Estimates for ideal, clean interfaces

Compound & Method & Work of separation W_sep [J/m^2] \\
\hline
Ni2In3(01-11)/MoSi2(101) & ML-predicted r2SCAN+rVV10 & 2.2 \\